Compound, Symmetry, Functional, Remark, Predicted band-gap deformation potential dE_g/d ln V [eV]
trigonal Ba1 Co1 Dy1 O5 Sm1, #147, ML-r2SCAN+U, 4f levels left out, 2.3
rhombohedral F6 Mg1 Ti3, #148, ML-r2SCAN+U, -, -0.1
orthorhombic Bi2 Nb2 Ni1 O9, #36, ML-r2SCAN meta-GGA, -, 3.7
orthorhombic Ba5 Fe1 Sb3, #38, ML-r2SCAN+rVV10, -, 0.4
Li3La9EuTi3In3O27, P-1, ML-r2SCAN meta-GGA, -, -0.5
Mg5ZnCl12, C2/m, ML-r2SCAN+rVV10, -, 0.2
monoclinic Cd6 Ni5 O12, #13, ML-r2SCAN meta-GGA, -, -0.2
orthorhombic Bi1 In1 Te3 Zn1, #63, ML-r2SCAN+rVV10, -, 2.8